Surrogate-model predictions

ML-estimated r²SCAN+rVV10 gives the hexagonal ScB₂(112̄0)/cubic YAg(111) interface a work of separation of 2.88 J/m².